A fitted model's guesses for known or invented materials (not simulated directly).

Au2CaF8 (#82) by ML-DFT-r2SCAN -> vibrational free energy (1000 K) -315 meV/atom